| Crystal | Method | Remark | Ideal work of separation (W_sep) [J m⁻²] |
|---|---|---|---|
| TaNi2 (110) [I4/mmm]/sodium selenide (111) [Fm-3m] stack | ML-r2SCAN+rVV10 | this method failed a lab check | 0.76 |
| titanium aluminide (101) [P4/mmm]/yttrium scandate (100) [Pnma] stack | ML-r2SCAN+rVV10 | this method failed a lab check | 1.91 |
| aluminum (110) [Fm-3m]/ruthenium diphosphide (010) [Pnnm] stack | ML-r2SCAN+rVV10 | this method failed a lab check | 2.03 |
| ruthenium diboride (100) [Pmmn]/boron phosphide (110) [F-43m] stack | ML-r2SCAN+rVV10 | this method failed a lab check | 2.81 |
| ThGe (100) [Fm-3m]/platinum(II) sulfide (110) [P4_2/mmc] stack | ML-r2SCAN+rVV10 | this method failed a lab check | 2.08 |
| gold (110) [Fm-3m]/copper dialuminide (211) [I4/mcm] stack | ML-r2SCAN+rVV10 | this method failed a lab check | 2.99 |
| zirconium monotelluride (10-10) [P-6m2]/barium stannate (110) [Pm-3m] stack | ML-r2SCAN+rVV10 | this method failed a lab check | 0.58 |
| sodium (100) [Im-3m]/vanadium monoboride (010) [Cmcm] stack, lattice match 3 | ML-r2SCAN+rVV10 | this method failed a lab check | 1.15 |
| silver indium sulfide (101) [I-42d]/AuSn (0001) [P6_3/mmc] stack | ML-r2SCAN+rVV10 | this method failed a lab check | 1.17 |
| P2/c InNbO4(010) on P42/mnm MgF2(101) | ML-r2SCAN+rVV10 | this method failed a lab check | 1.06 |
| nickel tungstate (120) [P2/c]/lead sulfide (100) [Fm-3m] stack | ML-r2SCAN+rVV10 | this method failed a lab check | 0.60 |
| Pm-3m PrCd(100) on C2221 Y3TaO7(110) | ML-r2SCAN+rVV10 | this method failed a lab check | 1.70 |